1. Na2NpPuN4 (space group P2/m): ML-r²SCAN estimated band gap 0.4 eV
2. film of a-NdTaO4 on GaN: ML-r²SCAN with hybrid band edges (remark: a learned potential made the glass; this method failed a lab check; 4f levels left out) conduction band offset (NdTaO4 relative to GaN) 1.7 eV
3. rhombohedral Cr3Ga4Co7Si2 (space group R3m, No. 160): ML-r²SCAN estimated band gap 0.0 eV
4. GeSiN2 (space group P3m1), neutral N vacancy, N-rich: ML-r²SCAN E_form 3.5 eV
5. triclinic C8H8AgF3N4O3Se (space group P-1, No. 2): ML-r²SCAN+rVV10 electron effective mass m* 6 m_0
6. amorphous C:H (73 at.% C and 27 at.% H, 2.341 g/cm3): ML-r²SCAN+rVV10 (remark: a learned potential made the glass) E_form 0.3 eV per atom
7. monolayer MoSe2 in contact with ZrTe2: ML-r²SCAN+rVV10 with HSE06 band edges (remark: this method failed a lab check) electron injection barrier 1.2 eV
8. amorphous SiO2/HfO2 with a mixed-oxide dipole layer (75% Gd, 25% Ra): ML-r²SCAN (remark: a learned potential made the glass; this method failed a lab check; the HfO2 is largely crystalline) V_t shift -0.67 V
9. tetragonal WSi2(110)/β-Zr2N2S(0001) contact: ML-r²SCAN+rVV10 with HSE06 band edges (remark: this method failed a lab check) electron injection barrier 0.0 eV
10. W2Re (space group I4/mmm), Re migration by the vacancy mechanism, path: the easiest: ML-r²SCAN on a learned potential's paths migration energy ΔE_m 2.3 eV
11. C40-type TaSi2(0001) covered by Rh(001): ML-r²SCAN+rVV10 (remark: this method failed a lab check) interfacial cleavage energy 5.8 J/m²
12. rhombohedral Sb(0001) on a rhombohedral PtTe(0001) substrate: ML-r²SCAN+rVV10 (remark: this method failed a lab check) work of separation (WoS) 0.4 J/m²
13. tetragonal Ac2SiTe(116) (space group I41/amd, No. 141): ML-r²SCAN work function Φ 3.2 eV
14. amorphous germanium-selenium-sulfur (41 at.% Ge, 51 at.% Se and 8 at.% S): ML-r²SCAN with HSE06's shift (remark: a learned potential made the glass; this method failed a lab check) estimated Tauc gap 1.3 eV
15. monoclinic MgAl2I8 (space group C2/m, No. 12): ML-r²SCAN+rVV10 shear modulus G 6 GPa
16. amorphous Ca65Ta28Ba7 oxide: ML-r²SCAN+rVV10 (remark: a learned potential made the glass) E_form -3.2 eV per atom
17. Fm-3m HoAs(100) on R-3 CaPtF6(01-12): ML-r²SCAN+rVV10 with HSE06 band edges (remark: this method failed a lab check; 4f levels left out) electron injection barrier 0.9 eV
18. cubic KMgF3(110) on a hexagonal ZnO(0001)B substrate, fit 3: ML-r²SCAN+rVV10 (remark: this method failed a lab check) work of separation (WoS) 1.1 J/m²
19. rhombohedral SrTi(ScO3)2(10-14) (space group R-3, No. 148), from the bulk band edges: ML-r²SCAN valence band maximum below the vacuum level 6.5 eV
20. hexagonal Sc3SiB5 (space group P-62m, No. 189): ML-r²SCAN orientation-averaged linear expansion coefficient α(300 K) 7 10⁻⁶/K
21. monoclinic C14H8Cl2CuO4 (space group P21/c, No. 14): ML-HSE06 estimated band gap 3.1 eV
22. monoclinic Ga4SiO8 (space group C2/m, No. 12), N atom occupying an O lattice site: ML-r²SCAN with HSE06 band edges (remark: further charges may be stable) acceptor level (0/-1) above E_v 1.8 eV
23. film of a-Sr0.7Hf0.3O1.3 on 4H-SiC: ML-r²SCAN with hybrid band edges (remark: a learned potential made the glass; this method failed a lab check) conduction band offset (Sr0.7Hf0.3O1.3 relative to 4H-SiC) -0.2 eV
24. InGaP2(001) with a VN overlayer: ML-r²SCAN interface energy per unit area 0.8 J/m²
25. monoclinic Li5TaO5 (space group C2/c, No. 15): ML-r²SCAN low-frequency dielectric constant 13
26. orthorhombic CuP4S3Br (space group Cmce, No. 64): ML-HSE06 estimated band gap 2.7 eV
27. hexagonal Ca2Cu3PtAu4 (space group P-6, No. 174): ML-r²SCAN, from the Fermi surface ⟨ω_p⟩ 4.4 eV
28. tetragonal MoCl (space group I41/amd, No. 141): ML-DD-r²SCANH with spin-orbit coupling estimated band gap 1.2 eV
29. amorphous P14.6Al9.8Hf8.1O67.5: ML-r²SCAN with HSE06's shift (remark: a learned potential made the glass; this method failed a lab check) estimated Tauc gap 6.4 eV
30. orthorhombic GeAu2Si (space group Pnma, No. 62): ML-r²SCAN shear modulus G 25 GPa
31. monoclinic K3LiTi2O6 (space group C2/m, No. 12): ML-HSE06 estimated band gap 4.8 eV
32. film of a-Al0.9Y0.1O1.5 on 4H-SiC: ML-r²SCAN with hybrid band edges (remark: a learned potential made the glass; this method failed a lab check) conduction band offset (Al0.9Y0.1O1.5 relative to 4H-SiC) 0.9 eV